Estimates, from a fitted model

# ML-estimated band gap [eV]; ML-estimated Debye temperature [K]; ML-estimated atomic volume Ω [Å³ per atom]; ML-estimated shear modulus [GPa]
SrZnSiS<sub>4</sub>: 4.14 308 22.8 23.9
Hg<sub>3</sub>PSe<sub>4</sub>I: 2.21 133 28.4 11.9
MgGa<sub>0.58</sub>Co<sub>1.42</sub>O<sub>4</sub> [Fd-3m]: 2.21 588 9.77 79
NaNb<sub>2</sub>PSe<sub>10</sub>: 1.33 179 25.5 12.3
Sm<sub>3</sub>GaO<sub>4.8</sub>S<sub>1.2</sub>: 3.44 379 15.41 58
K<sub>2</sub>Ga<sub>2</sub>Te<sub>3</sub>S: 1.84 177 30.4 12.3
MoTe0.17Se1.83: 1.43 254 20.5 34.6
PrPO<sub>3</sub>: 5.07 400 13.62 46.3